Y-Pd-In compound YPd2In3 (space group Immm, #71) by ML-r2SCAN meta-GGA => plasma energy 4.11 eV
Ir2At3Cl (space group C2/m) by ML-r2SCAN+rVV10 => electron effective mass 0.74 m0
Sr2Zn3In4Al (space group P-4m2) by ML-r2SCAN meta-GGA => bulk modulus B 51.0 GPa
Ti2AlN(0001) on a hexagonal GaN(10-10) substrate by ML-r2SCAN+rVV10 with HSE06 band edges (remark: this method failed a lab check) => electron barrier height 0.82 eV